# Neural-network predictions for real and hypothetical materials

According to ML-r2SCAN, orthorhombic TiBBi (Cmmm) has a DOS(EF) of 0.405 per eV per atom.